YTiO$_{3}$Cl (C2/m, monoclinic) by ML-DFT-r2SCAN → elastic constant (C44) 38 GPa
LaAl$_{2}$V$_{16}$Ni$_{3}$ (C2/m, monoclinic) by ML-DFT-r2SCAN → elastic constant (C44) 64 GPa
Tm2MgZrRh4 (R-3m) by ML-DFT-r2SCAN → elastic constant (C44) 52 GPa
Sc$_{6}$In$_{2}$Au (Fm$\bar{3}$m, cubic) by ML-DFT-r2SCAN → elastic constant (C44) 53 GPa